| Formula | Space group | System | Method | Remark | Acceptor ionization energy (0/−) [eV] |
|---|---|---|---|---|---|
| AgGaHg2Se4 | I-42m | N_Se | ML-DD-RSH-CAM | further charges may be stable | 0.23 |